{"formula": "Ca0.69Mg0.31 metallic glass", "xc": "ML-r²SCAN", "remark": "a learned potential made the glass", "mean coordination": 12.2}
{"formula": "Co5Ir4Mn", "sg": "P4/mmm", "xc": "ML-r²SCAN", "permittivity at 633 nm (ε1)": -9.9}
{"formula": "La3Cd2InO8", "sg": "Imma", "case": "at 300 K", "xc": "ML-r2SCAN+U", "lattice thermal conductivity in 100 nm grains [W/(m K)]": 2.57}
{"formula": "Ba2Au3ZnIn4", "sg": "P-4m2", "xc": "ML-r²SCAN", "resistivity times mean free path [×10⁻¹⁶ Ω m²]": 15.8}
{"formula": "YbZrScAu4", "sg": "P1", "xc": "ML-r²SCAN", "states at the Fermi level [per eV per atom]": 0.72}
{"formula": "Mg2Cu3Ge2", "sg": "R3m", "xc": "ML-r²SCAN", "density [g/cm³]": 5.93}
{"formula": "Mg3VGe4", "sg": "P4/mmm", "xc": "ML-r²SCAN", "reflectance (dip in reflectance) [%]": 55.1}
{"formula": "Y2BrCl5", "sg": "Pm", "xc": "ML-r2SCAN+rVV10 shifted to the HSE06 gap", "onset of direct absorption at 10 per μm [eV]": 5.82}